Properties predicted by machine learning (not first-principles results)

compound	space group	functional	E$_{f}$ [eV per atom]
BiAs3	Pmm2	ML-r²SCAN+rVV10	0.05
Al$_{3}$Ni$_{4}$	Pmc2$_{1}$	ML-DFT (r2SCAN)	-0.56
InZnSc$_{2}$	Fm$\bar{3}$m	ML-DFT (r2SCAN)	-0.46
Sc$_{2}$Hf$_{4}$P$_{2}$C	I4mm	ML-DFT (r2SCAN)	-0.94
K$_{5}$SbO$_{5}$	C2	ML-DFT (r2SCAN)	-1.59
Zr$_{4}$Y$_{4}$O$_{5}$N$_{4}$I$_{6}$	Immm	ML-r²SCAN+rVV10	-2.49
Zr$_{24}$LaF$_{7}$	P4$_{2}$/n	ML-DFT (PBEsol)	-1.00
AuPt$_{2}$Ge	Ama2	ML-DFT (r2SCAN)	-0.18
Ba4LaZn	P4/mmm	ML-DFT (r2SCAN)	-0.05
Pd$_{6}$HfSc	P4/mmm	ML-DFT (r2SCAN)	-0.89
Fe$_{2}$InGe$_{2}$	I4/mmm	ML-DFT (r2SCAN)	0.14
Ga$_{16}$Y$_{7}$Sb	Cm	ML-DFT (PBEsol)	-0.61